Compound & Theory & Interface dipole [eV] \\
\hline
film of NiO (100) (Fm-3m) on HgF2 (110) (Fm-3m), coincidence cell 3 & ML-r2SCAN+rVV10 & -0.96 \\
film of Bi2GeTe4 (0001) (R-3m) on Ba5Nb4O15 (0001) (P-3m1) & ML-r2SCAN+rVV10 & 0.48 \\
film of YCuO2 (11-20) (P63/mmc) on Se (10-10) (P3121) & ML-r2SCAN+rVV10 & -0.45 \\
film of ZrN (100) (Fm-3m) on As2S3 (010) (P21/c) & ML-r2SCAN+rVV10 & -2.73 \\
film of CdF2 (111) (Fm-3m) on MgAl2C2 (0001) (P-3m1) & ML-r2SCAN+rVV10 & 0.58 \\
Pc Ag2ZnSiS4(010) on Aea2 Si2CN4(100) & ML-r2SCAN+rVV10 & -0.02 \\
film of NaYS2 (0001) (R-3m) on MnPS3 (001) (C2/m) & ML-r2SCAN+rVV10 & -0.71 \\
film of NdCuS2 (001) (P21/c) on CaSnO3 (10-14) (R-3) & ML-r2SCAN+rVV10 & 0.59 \\
I4/m Nb5Te4(100) on Cmce KO(111) & ML-r2SCAN+rVV10 & 2.09 \\
I-42d AgGaS2(101) on P-4m2 AlGaAs2(100) [zincblende (110)] & ML-r2SCAN+rVV10 & 0.17 \\
film of CoPt (100) (P4/mmm) on ZrSe2 (0001) (P-3m1), coincidence cell 2 & ML-r2SCAN+rVV10 & -0.67 \\
film of Nb3Pt (111) (Pm-3n) on AlGaAs2 (100) (P-4m2) [zincblende (110)] & ML-r2SCAN+rVV10 & -0.60 \\